Estimated by a model fitted to DFT

When Ti on Ga's site next to interstitial H in beta-Ga2O3 (C2/m) is calculated with estimated HSE, the binding energy E_b (energy cost of separating the pair) for neutral defects is 0.02 eV.
When Co_i–Mn_Ga in wurtzite GaN (P63mc) is calculated with surrogate HSE, the binding energy E_b (energy cost of separating the pair) for E_F at the VBM is -0.53 eV.